Estimates, from a fitted model

Columns: ML-estimated electronic dielectric constant; ML-estimated bulk modulus [GPa]; ML-estimated H_V [GPa]; ML-estimated fundamental gap [electronvolts]; ML-estimated melting point T_m [K]
Sc7BiO12 | 4.68 170 9.6 4.06 2100
Li2Sn3I6Br2 | 5.9 16.4 0.55 2.22 590
CrNdOSe2 | 9.7 96 4.83 0.76 1700
Sm2AsO4 | 4.14 103 5.9 3.54 1800
Li8MoO6 | 3.50 93 4.58 2.16 1400
Fe2MoSe4 | 13.6 39.6 2.79 0.56 1200
Fe0.93Cu0.07Cr2S4 | 11.7 85 2.79 1.00 1600
O7P2Ru | 3.61 47.8 8.7 1.86 1100
NaNbSiO5 | 3.60 88 6.2 4.13 1500
Er3Tl2F11 | 2.65 65 2.17 6.24 1200
CaCoF4 | 2.10 80 3.04 5.09 1300
MnNb2Pb3O9 | 6.0 108 4.58 2.36 1500
Zr0.9215Hf0.0485Se2 | 9.6 36.1 1.70 1.10 1600
Ca3FeMoO7 | 4.54 116 5.7 1.35 1700
Dy2Ho3ScO9 | 3.92 164 9.0 5.45 2400
NI3 | 7.1 8.4 0.69 1.57 310
MoS3 | 9.0 35.5 2.60 1.55 1000
VCoS4 | 14.0 60 4.69 0.60 1100
TlAlS2 | 6.0 33.2 1.16 2.74 1100
Pr2S6Zn3 | 6.9 68 2.85 2.46 1500
V3N5 | 13.5 186 12.7 0.63 1700
tellurium hexafluoride | 1.90 8.8 1.22 6.89 260
LiTaSeO5 (Pnma) | 3.70 52 4.36 4.36 1300
Pb3MgTa2O9 | 5.6 111 6.1 3.68 1600
Ba6Ge3Te6MoSe8 | 6.9 30.4 2.04 0.96 1200
S2Se | 5.7 10.8 0.57 2.21 400
N0.9P0.1 | 2.61 7.8 1.42 4.80 240
Y2Si2S2Te5 | 7.3 28.3 2.29 1.43 1200
ScH2ClO2 | 3.06 36.1 2.27 5.82 920
La4V12Ge3S30 | 9.9 77 4.88 0.58 1600
Al0.192Ga0.448In0.13Co0.23N (P63mc) | 5.5 181 12.3 2.36 1800
KTbS2O8 | 2.69 49.8 2.77 7.36 1200